At the ML-r2SCAN level, BaSrLa2Pt2 in Pnma, No. 62 shows a plasma frequency of 1.86 eV.
According to ML-r2SCAN, Y3Co2Ge4 in Pm-3m, No. 221 has a plasma frequency of 2.11 eV.
At the ML-r2SCAN level, TiV7CuMo6 in Imm2, No. 44 shows a plasma frequency of 4.05 eV.
At the ML-r2SCAN level, LaTh2ZrCo8 in P1 shows a plasma frequency of 1.76 eV.
According to ML-r2SCAN, Mg8ZnIn5 in I-4, No. 82 has a plasma frequency of 4.89 eV.
According to ML-r2SCAN+rVV10, from the Fermi surface, IrSn2Sb2 in I-4, No. 82 has a mean plasma frequency of 2.91 eV.
At the ML-r2SCAN level, LiMgIn2Si6Ni9 in Cmmm shows a plasma frequency of 4.63 eV.
According to ML-r2SCAN, Zr2Ba2GeSiAs2 in P-4m2 has a plasma frequency of 3.10 eV.
At the ML-r2SCAN level, YNi2Zn in I4/mmm, No. 139 shows a plasma frequency of 4.82 eV.
At the ML-r2SCAN level, Fe3Co4Sn in P4/mmm, No. 123 shows a plasma frequency of 5.54 eV.
According to ML-r2SCAN, Sc5PS5 in C2/m, No. 12 has a plasma frequency of 3.71 eV.
At the ML-r2SCAN level, Ti3GaZn3 in P4/mmm, No. 123 shows a plasma frequency of 3.66 eV.
According to ML-r2SCAN, Y4PdAg2In in R-3m has a plasma frequency of 3.93 eV.
According to ML-r2SCAN, Mg3Pt2Sn in P4/mmm, No. 123 has a plasma frequency of 7.17 eV.
At the ML-r2SCAN level, Zn9In2GaN9 in P-42m shows a plasma frequency of 1.17 eV.
At the ML-r2SCAN+rVV10 level, Ni2P in P-62m shows a plasma frequency of 3.84 eV.
At the ML-r2SCAN level, Ca2B3Ge in Fmmm, No. 69 shows a plasma frequency of 2.83 eV.
According to ML-r2SCAN, Y4SnS in P2/m has a plasma frequency of 1.99 eV.
At the ML-r2SCAN level, Ti2NiRh2 in Cmc21 shows a plasma frequency of 2.45 eV.
According to ML-r2SCAN, LaIrZn in P-62m has a plasma frequency of 3.21 eV.
At the ML-r2SCAN level, Cr4Ta2C3Se3 in C2/c, No. 15 shows a plasma frequency of 1.55 eV.
According to ML-r2SCAN, Sc6ZnSn2 in P-62m, No. 189 has a plasma frequency of 2.41 eV.
According to ML-r2SCAN, Hf4PtSi5 in Pc, No. 7 has a plasma frequency of 2.50 eV.
According to ML-r2SCAN, Fe5Ni6Cu in Cmmm, No. 65 has a plasma frequency of 6.16 eV.